Machine-learning estimates, not calculations

| crystal | method | remark | work of separation [J/m²] |
|---|---|---|---|
| cubic ZnAl2O4(100)/cubic MgS(100) interface | surrogate r2SCAN+rVV10 | - | 1.4 |
| hexagonal Tc(0001)/orthorhombic Ag2SiO3(001) interface | surrogate r2SCAN+rVV10 | this method failed a lab check: work of separation | 2.55 |